Estimated by a model fitted to DFT

Compound, Method, Remark, Ideal work of separation [J/m²]
Cu2CdSiTe4(001) (I-42m)/KCl(100) (Fm-3m) junction, ML-r²SCAN+rVV10, -, 0.3
AlAsO4(0001) (P3_121)/WSe2(0001) (P6_3/mmc) junction, ML-r²SCAN+rVV10, -, 0.3
LaAlO3(11-20) (R-3c)/GaO2H(100) (Pnma) junction, ML-r²SCAN+rVV10, -, 1.7
YbSi2(11-20) (P6/mmm)/Cu3Al(021) (Pmmn) junction, ML-r²SCAN+rVV10, -, 2
ZnSe(110) (F-43m)/Sr2Ta2O7(010) (Cmcm) junction, ML-r²SCAN+rVV10, -, 0.7
Ti8C5(01-12) (R-3m)/CoB(110) (Pnma) junction, ML-r²SCAN+rVV10, -, 4.4
NiSb(10-11) (P6_3/mmc)/ThN(100) (Fm-3m) junction, ML-r²SCAN+rVV10, -, 2.5
I4/mcm Ta2Ni(110) on P63/mmc TaS2(0001), ML-r²SCAN+rVV10, -, 3.1
P4/nmm PrOI(001) on Imma SiB3(100), ML-r²SCAN+rVV10, -, 0.4
ThS2(100) (Pnma)/PbS(110) (Fm-3m) junction, ML-r²SCAN+rVV10, -, 0.4
Ni3Si(100) (Pm-3m)/Ag2ZnSnS4(001) (I-42m) junction, ML-r²SCAN+rVV10, this method failed a lab check: work of separation, 2.9
WO3(001)–Zr(0001) interface, ML-r²SCAN+rVV10, this method failed a lab check: a work of adhesion's change between two substrates, 3.4